Surrogate-model predictions

We ran ML-estimated HSE06 on a F$_{\mathrm{i}}$-Zn$_{\mathrm{C}}$ pair in diamond (C) (remark: shallow levels aren't counted) and found that its donor level (0/+) above E$_{v}$ is 0.05 eV. When Fe$_{\mathrm{i}}$ diffusion in monoclinic HfO$_{2}$ (space group P2$_{1}$/c) (+1 charge state) is calculated with ML-predicted HSE06, the migration barrier is 2.93 eV. We ran estimated HSE06 on a Ti$_{\mathrm{In}}$-S$_{\mathrm{O}}$ pair in c-In$_{2}$O$_{3}$ (remark: shallow levels aren't counted) and found that its transition level (+/3+) above E$_{v}$ is 1.35 eV. When Ta on C's site next to Te on Si's site in 4H-SiC (space group P63mc) is calculated with surrogate HSE06, the complex binding energy ((Ta$_{\mathrm{C}}$–Te$_{\mathrm{Si}}$)′ from Ta$_{\mathrm{C}}$′ + Te$_{\mathrm{Si}}^{×}$, > 0 is attractive) is 1.37 eV. We ran surrogate HSE06 on Sb on Si's site next to interstitial Li in diamond cubic Si (space group Fd-3m) and found that its complex binding energy ((Sb$_{\mathrm{Si}}$–Li$_{\mathrm{i}}$)$^{••}$ from Sb$_{\mathrm{Si}}^{•}$ + Li$_{\mathrm{i}}^{•}$, > 0 is attractive) is -0.4 eV. When a Vac$_{\mathrm{Al}}$-Ni$_{\mathrm{Al}}$ pair in α-Al$_{2}$O$_{3}$ is calculated with surrogate HSE06 (remark: shallow levels aren't counted), the double acceptor level (2−/−) above E$_{v}$ is 1.75 eV. We ran ML-predicted HSE06 on a Mn$_{\mathrm{Si}}$-B$_{\mathrm{Si}}$ pair in beta-Si$_{3}$N$_{4}$ and found that its complex binding energy ((B$_{\mathrm{Si}}$–Mn$_{\mathrm{Si}}$)′′′ from B$_{\mathrm{Si}}$′ + Mn$_{\mathrm{Si}}$′′, > 0 is attractive) is -0.88 eV. When a K$_{\mathrm{Zr}}$-Ca$_{\mathrm{Zr}}$ pair in monoclinic ZrO$_{2}$ is calculated with estimated HSE06, the complex binding energy (Fermi level at the host's own trapped hole's level, > 0 is attractive) is 1.43 eV.